Machine-learning estimates for possibly hypothetical materials:

[ML-r2SCAN and r2SCAN+rVV10] MgGa3Te4 (P-3m1): ε_s = 11
[ML-r2SCAN meta-GGA] monoclinic CaCdI8 (P21): ε_s = 12
[ML-r2SCAN and r2SCAN+rVV10] hexagonal K8Cu4AsP3Se16 (P63): ε_s = 8
[ML-r2SCAN and HSE06] monoclinic Lu2O2Te (C2/m): ε_s = 18
[ML-r2SCAN and r2SCAN+rVV10] tetragonal In2CuGe2Te8Au3 (I-4): ε_s = 19
[ML-r2SCAN meta-GGA] NdYSc2O6 (P1): ε_s = 21
[ML-HSEsol] rhombohedral RbGdS2 (R-3m): ε_s = 11
[ML-r2SCAN+rVV10 and PBEsol+U] orthorhombic MnGa2Sn6Te5S23 (Cmce): ε_s = 17
[ML-r2SCAN meta-GGA] Sc6Al5Ga9P20 (P2): ε_s = 14
[ML-r2SCAN+U and HSE06] triclinic Co3O2(SiO3) (P-1): ε_s = 10
[ML-r2SCAN meta-GGA] orthorhombic Ni3Ta2O8 (Cmce): ε_s = 9
[ML-r2SCAN and r2SCAN+rVV10] hexagonal silicon monofluoride (P63mc): ε_s = 6.3